| formula | symmetry | functional | low-frequency dielectric constant |
|---|---|---|---|
| LiPN2 | Fmmm | ML-r2SCAN meta-GGA | 9.1 |
| KRb3La4Hg4Se12 | Cmcm | ML-r2SCAN and r2SCAN+rVV10 | 14.5 |